A machine-learned model estimated all of the following values to approximate the stated functional; they are not calculations or measurements. Some random noise has been added.

The table lists the estimated HSE06 interstitial-to-cluster binding energy for the defect in germanium made by adding S at an interstitial site to a vacancy with two As on neighbouring lattice sites (remark: all defects neutral) as about 2.6 eV.
Entry for a defect pair in Ge with a single Re atom replacing Ge next to Ti on a host lattice site: estimated HSE06 neutral complex binding energy = about 0.8 eV.
As for a pair of adjacent defects in silicon comprising the Cl interstitial and substitutional W (remark: all defects neutral), the pair binding energy with estimated HSE06 comes out at 0.94 eV.
Estimated HSE06 neutral-pair binding energy for the Mg_Ge substitutional defect adjacent to Ni on a host lattice site in Ge (Fd-3m): 1.17 eV.
The estimated HSE06 data give the trapping energy (energy released when the neutral cluster binds one more neutral interstitial) for Ge containing an interstitial Ru atom attached to a dopant-vacancy complex of composition MgV as about 2.5 eV.
